These calculated values have been blurred a little, so none is exact

Crystal	Space group	Case	Functional	Result
h-BN	-	nearest-neighbor Be_B–Be_B pair	approximate HSE06 hybrid DFT	E(2-/-) - E_VBM 2.2 eV
diamond cubic Si	Fd-3m	P on Si's site next to P on Si's site	approximate HSE06 hybrid DFT	E(+/2+) - E_VBM 0.09 eV